Surrogate-model predictions

Formula  Space group  Case  Method  Remark  Ε(-2/-4) above the valence band maximum [eV]
monoclinic HfO2  P21/c  complex of Na in place of one Hf atom and Y substituting for Hf  estimated HSE06  shallow levels aren't counted  2.02